Learned estimates of DFT results for real and hypothetical materials:

Crystal; Functional; Remark; Threshold shift [V]
amorphous SiO₂/HfO₂ with a mixed-oxide dipole layer (50% Pr, 50% Zr, 10.9×10¹⁴ cations/cm²); ML-r2SCAN; "a learned potential made the glass; this method failed a lab check; the HfO2 is largely crystalline"; -0.373
amorphous SiO₂/HfO₂ with a mixed-oxide dipole layer (50% Ca, 50% Sc, 10.9×10¹⁴ cations/cm²); ML-r2SCAN; "a learned potential made the glass; this method failed a lab check; the HfO2 is largely crystalline"; -0.524